ML estimates for known or invented materials (not simulated directly):

With ML-r2SCAN meta-GGA, we obtain for BaIr2BSb [I4mm] a spectral extent of optical hyperbolicity of 0.000 eV.
With ML-r2SCAN meta-GGA, we obtain for Sc5ZrIr4 [P4/mmm, no. 123] a spectral extent of optical hyperbolicity of 0.000 eV.
Calculations on Ho2Pt [Pnma, no. 62] with ML-r2SCAN meta-GGA yield a spectral extent of optical hyperbolicity of 0.000 eV.
Calculations on BaAuGe2Al [Imm2] with ML-r2SCAN meta-GGA yield a spectral extent of optical hyperbolicity of 0.000 eV.
Calculations on Y2InRu4Sn3 [P-4m2, no. 115] with ML-r2SCAN meta-GGA yield a spectral extent of optical hyperbolicity of 0.000 eV.
Calculations on Sr12La4Zn3BiAu5 [R-3m] with ML-r2SCAN meta-GGA yield a spectral extent of optical hyperbolicity of 0.000 eV.
With ML-r2SCAN meta-GGA, we obtain for Ca3Mn2Pd [P4/mmm, no. 123] a spectral extent of optical hyperbolicity of 0.000 eV.
Calculations on HfNbSnTe5Pt [P2_1/m, no. 11] with ML-r²SCAN+rVV10 yield a spectral extent of optical hyperbolicity of 0.001 eV.
With ML-r2SCAN meta-GGA, we obtain for YPdPtGa2 [I-4m2, no. 119] a spectral extent of optical hyperbolicity of 0.000 eV.
With ML-r2SCAN meta-GGA, we obtain for VNiIr6 [Fmmm, no. 69] a spectral extent of optical hyperbolicity of 0.000 eV.
Calculations on MoRh4Cu [Cmmm, no. 65] with ML-r2SCAN meta-GGA yield a spectral extent of optical hyperbolicity of 0.000 eV.
Calculations on Pd3PtAu12 [P4/mmm, no. 123] with ML-r2SCAN meta-GGA yield a spectral extent of optical hyperbolicity of 0.000 eV.
Calculations on Hf3Os2Ir [Cmmm, no. 65] with ML-r2SCAN meta-GGA yield a spectral extent of optical hyperbolicity of 0.000 eV.
With ML-r2SCAN meta-GGA, we obtain for Ba5Co9Ge12Pd4 [C2, no. 5] a spectral extent of optical hyperbolicity of 0.000 eV.
With ML-r2SCAN meta-GGA, we obtain for AuNiIn4Ga2 [P4/mmm] a spectral extent of optical hyperbolicity of 0.000 eV.
With ML-r2SCAN meta-GGA, we obtain for Ir3CuGa4 [Pmmm, no. 47] a spectral extent of optical hyperbolicity of 0.000 eV.
With ML-r2SCAN meta-GGA, we obtain for MgRhCo2 [P4/mmm, no. 123] a spectral extent of optical hyperbolicity of 0.000 eV.
With ML-r2SCAN meta-GGA, we obtain for TaFeCo2 [P4/mmm, no. 123] a spectral extent of optical hyperbolicity of 0.000 eV.
With ML-r²SCAN+rVV10, we obtain for CaYBi2 [P4/nmm, no. 129] a spectral extent of optical hyperbolicity of 0.099 eV.
With ML-r2SCAN meta-GGA, we obtain for Y4AsP2 [Cmcm, no. 63] a spectral extent of optical hyperbolicity of 0.000 eV.
Calculations on HfGe7Bi16 [P-3m1, no. 164] with ML-r²SCAN+rVV10 yield a spectral extent of optical hyperbolicity of 0.000 eV.
Calculations on Sc5Ag4Ga [P4/mmm, no. 123] with ML-r2SCAN meta-GGA yield a spectral extent of optical hyperbolicity of 0.000 eV.
Calculations on MgPd3 [I4/mmm, no. 139] with ML-r2SCAN meta-GGA yield a spectral extent of optical hyperbolicity of 0.000 eV.
With ML-r2SCAN meta-GGA, we obtain for La4Sc6Cu4Au [P1, no. 1] a spectral extent of optical hyperbolicity of 0.000 eV.